These calculated values have been blurred a little, so none is exact

With approximate HSE06 hybrid DFT, we obtain for a defect pair of a substitutional magnesium impurity at the hafnium site and a substitutional strontium impurity at the hafnium site in m-HfO₂ (remark: the host may rearrange around Mg_Hf–Sr_Hf(-2)) a complex binding energy for Mg_Hf× + Sr_Hf′′ -> (Mg_Hf–Sr_Hf)′′ (positive means attraction) of 1.15 eV.
Calculations on a defect pair of a substitutional beryllium impurity at the gallium site and a substitutional sulfur impurity at the oxygen site in β-Ga₂O₃ [C2/m, No. 12] with approximate HSE06 hybrid DFT yield a complex binding energy for Be_Ga′ + S_O•• -> (Be_Ga–S_O)• (positive means attraction) of 1.08 eV.
Calculations on a defect pair of a substitutional carbon impurity at the silicon site and a substitutional magnesium impurity at the silicon site in beta-N₄Si₃ with approximate HSE06 hybrid DFT (remark: some electrons of C_Si–Mg_Si(-4) may be the host's own; C_Si–Mg_Si(-4) may not be converged) yield a complex binding energy for C_Si′′ + Mg_Si′′ -> (C_Si–Mg_Si)′′′′ (positive means attraction) of -0.94 eV.
With approximate HSE06 hybrid DFT, we obtain for a defect pair of a substitutional silicon impurity at the aluminum site and a vacancy on the nitrogen sublattice in AlN a complex binding energy for Si_Al′ + V_N′′ -> (Si_Al–V_N)′′′ (positive means attraction) of 2.55 eV.
Calculations on N on O's site next to P on Si's site in alpha-quartz SiO2 [P3221] with approximate HSE06 hybrid DFT yield an ε(1+/0) − Ev of 1.4 eV.
Calculations on B on Ga's site next to interstitial F in wurtzite GaN [P63mc] with approximate HSE06 hybrid DFT (remark: B_Ga–F_i(+1) can rearrange into a lower defect; B_Ga–F_i can rearrange into a lower defect; the host may rearrange around B_Ga–F_i(+1); F_i can rearrange into a lower defect) yield a complex binding energy for B_Ga× + Fᵢ• -> (B_Ga–Fᵢ)• (positive means attraction) of 0.93 eV.
Calculations on a defect pair of a substitutional arsenic dopant and a substitutional carbon dopant in Si with approximate HSE06 hybrid DFT yield an ε(1+/0) − Ev of 0.25 eV.
Calculations on a defect pair of a substitutional boron impurity at the magnesium site and a substitutional sodium impurity at the magnesium site in MgO with approximate HSE06 hybrid DFT yield a complex binding energy for neutral defects (positive means attraction) of 6 eV.
Calculations on B on C's site next to Cl on C's site in 4H-SiC [P63mc] with approximate HSE06 hybrid DFT yield an ε(2+/1+) − Ev of 1.9 eV.
Calculations on a defect pair of a vacancy on the aluminum sublattice and the hydrogen interstitial in theta-Al₂O₃ with approximate HSE06 hybrid DFT (remark: v_Al–H_i(-4) may not be converged; v_Al(-3) may not be converged) yield a complex binding energy for V_Al′′′ + Hᵢ′ -> (V_Al–Hᵢ)′′′′ (positive means attraction) of -0.89 eV.
Calculations on a defect pair of a substitutional tungsten impurity at the hafnium site and a vacancy on the hafnium sublattice in HfO₄Zr [Pc, No. 7] (modeled as an ordered alloy) with approximate HSE06 hybrid DFT (remark: the host may rearrange around W_Hf–v_Hf(+1); W_Hf–v_Hf can rearrange into a lower defect; the host may rearrange around v_Hf(-1); v_Hf can rearrange into a lower defect; a level of W_Hf–v_Hf may be missing) yield a complex binding energy for W_Hf•• + V_Hf′ -> (W_Hf–V_Hf)• (positive means attraction) of 1.07 eV.
Calculations on Ca on Zr's site next to Cl on O's site in monoclinic ZrO2 [P21/c] with approximate HSE06 hybrid DFT (remark: the host may rearrange around Ca_Zr(0)) yield a complex binding energy for neutral defects (positive means attraction) of 4.7 eV.
With approximate HSE06 hybrid DFT, we obtain for a defect pair of a substitutional oxygen impurity at the arsenic site and a substitutional selenium impurity at the arsenic site in AsGa (remark: the host may rearrange around O_As–Se_As(0)) an ε(2+/0) − Ev of 0.43 eV.
Calculations on a defect pair of a substitutional germanium dopant and a substitutional germanium dopant in cubic diamond (C) with approximate HSE06 hybrid DFT yield a complex binding energy for neutral defects (positive means attraction) of -2.72 eV.